ML-HSE06 + SOC gives an InAs/In0.4375Ga0.5625As0.75P0.25 heterostructure, (001) orientation, at the in-plane lattice constant of InP (remark: this method failed a lab check) a hole barrier from InAs into In0.4375Ga0.5625As0.75P0.25 of 0.17 eV.
ML-HSE06 + SOC predicts that a SiGe (Ge fraction 0.40625)/HgZnSe (Hg fraction 0.3125) heterostructure, (110) orientation, at the in-plane lattice constant of GaAs (remark: this method failed a lab check) has a hole barrier from Si0.59375Ge0.40625 into Hg0.3125Zn0.6875Se of 0.63 eV.
ML-HSE06 + SOC gives InP/AlAs0.9375P0.0625 on GaAs(001) (remark: this method failed a lab check) a hole barrier from InP into AlAs0.9375P0.0625 of 0.27 eV.
ML-HSE06 + SOC gives In0.9375Ga0.0625As/In0.25Al0.75As0.375Sb0.625 on GaSb(110) (remark: this method failed a lab check) a hole barrier from In0.9375Ga0.0625As into In0.25Al0.75As0.375Sb0.625 of -0.14 eV.
ML-HSE06 + SOC predicts that a GaAs/InAlP (In fraction 0.5625) heterostructure, (110) orientation, at the in-plane lattice constant of AlP (remark: this method failed a lab check) has a hole barrier from GaAs into In0.5625Al0.4375P of 0.72 eV.
ML-HSE06 + SOC predicts that a CdSTe (Te fraction 0.75)/CdMgTe (Cd fraction 0.8125) heterostructure, (001) orientation, at the in-plane lattice constant of Hg0.4375Cd0.5625Te (remark: this method failed a lab check) has a hole barrier from CdS0.25Te0.75 into Cd0.8125Mg0.1875Te of 0.05 eV.
ML-HSE06 + SOC gives an Al0.1875Ga0.8125As0.75P0.25/AlGaAs (Al fraction 0.375) heterostructure, (110) orientation, at the in-plane lattice constant of GaAs (remark: this method failed a lab check) a hole barrier from Al0.1875Ga0.8125As0.75P0.25 into Al0.375Ga0.625As of 0.03 eV.
ML-HSE06 + SOC predicts that a MgZnO (Mg fraction 0.3125)/AlGaN (Al fraction 0.9375) heterostructure, (0001) orientation, at the in-plane lattice constant of GaN (remark: this method failed a lab check) has a hole barrier from Mg0.3125Zn0.6875O into Al0.9375Ga0.0625N of 0.34 eV.
ML-HSE06 + SOC predicts that an InAs/AlGaSb (Al fraction 0.6875) heterostructure, (001) orientation, at the in-plane lattice constant of InP (remark: this method failed a lab check) has a hole barrier from InAs into Al0.6875Ga0.3125Sb of -0.45 eV.
ML-HSE06 + SOC predicts that an AlAsP (P fraction 0.125)/Al0.5Ga0.5As0.5Sb0.5 heterostructure, (001) orientation, at the in-plane lattice constant of GaAs (remark: this method failed a lab check) has a hole barrier from AlAs0.875P0.125 into Al0.5Ga0.5As0.5Sb0.5 of -1.07 eV.
ML-HSE06 + SOC gives an InGaP (In fraction 0.6875)/Hg0.3125Zn0.6875S0.5Se0.5 heterostructure, (001) orientation, at the in-plane lattice constant of GaAs (remark: this method failed a lab check) a hole barrier from In0.6875Ga0.3125P into Hg0.3125Zn0.6875S0.5Se0.5 of 0.38 eV.
ML-HSE06 + SOC gives an In0.8125Ga0.1875As0.875P0.125/In0.625Al0.3125Ga0.0625As heterostructure, (001) orientation, at the in-plane lattice constant of GaSb (remark: this method failed a lab check) a hole barrier from In0.8125Ga0.1875As0.875P0.125 into In0.625Al0.3125Ga0.0625As of 0.07 eV.